ML estimates for known or invented materials

We ran ML-r2SCAN+rVV10 on amorphous In61Ga20Se19 oxide (remark: a learned potential made the glass) and found that its Young's modulus E is 96 GPa.

We ran ML-r2SCAN on a (0001)-oriented hexagonal GaS surface (P63/mmc, no. 194) and found that its valence band maximum below the vacuum level is 6.22 eV.

We ran ML-r2SCAN+D3 on glassy Ga9Sb7Te37Se47 (remark: a learned potential made the glass) and found that its formation energy per atom (ΔE_f) is -0.10 eV atom⁻¹.

We ran ML-HSE06 on the (001) surface of CsTiSbO4 (P21/m) (from the bulk band edges) and found that its valence band maximum below the vacuum level is 5.05 eV.

We ran ML-r2SCAN on a (001)-oriented tetragonal Zr2SbO2 surface (I4/mmm, no. 139) and found that its vacuum work function is 5.17 eV.

We ran ML-r2SCAN and r2SCAN+rVV10 on CsHg2Cl5 (P21/m) and found that its high-frequency dielectric constant ε_∞ is 3.41.

When the (001) surface of KH3Se2O8 (P21/c) is calculated with ML-r2SCAN, the valence band maximum below the vacuum level is 8.14 eV.

We ran ML-r2SCAN+U on a (110)-oriented orthorhombic SrTi3O7 surface (Pmmn, no. 59) (from the bulk band edges) and found that its valence band maximum below the vacuum level is 6.99 eV.